* a-SnAlOxNy (Sn:Al = 60:40, O:N = 59:41): ML-r²SCAN with HSE06's shift (remark: a learned potential made the glass; this method failed a lab check) estimated Tauc gap 2.43 eV
* amorphous 76HfO2-10ZrO2-8TeO2-6SiO2 (mol%): ML-r²SCAN with HSE06's shift (remark: a learned potential made the glass; this method failed a lab check) estimated Tauc gap 4.72 eV
* a-HfZrLaSiOxNy (Hf:Zr:La:Si = 46:35:11:8, O:N = 58:42): ML-r²SCAN with HSE06's shift (remark: a learned potential made the glass; this method failed a lab check) estimated Tauc gap 3.34 eV
* a-Ge26Se39Te35: ML-r²SCAN with HSE06's shift (remark: a learned potential made the glass; this method failed a lab check) estimated Tauc gap 0.99 eV
* amorphous Hf40Zr33Y27 oxide: ML-r²SCAN with HSE06's shift (remark: a learned potential made the glass; this method failed a lab check) estimated Tauc gap 5.29 eV
* a-Ti0.35Ca0.26P0.23Si0.16O1.855: ML-r²SCAN with HSE06's shift (remark: a learned potential made the glass; this method failed a lab check) estimated Tauc gap 4.46 eV
* amorphous In37Sn10Se53: ML-r²SCAN with HSE06's shift (remark: a learned potential made the glass; this method failed a lab check) estimated Tauc gap 0.85 eV
* a-Al0.57Nb0.35Sr0.08O1.81: ML-r²SCAN with HSE06's shift (remark: a learned potential made the glass; this method failed a lab check) estimated Tauc gap 4.49 eV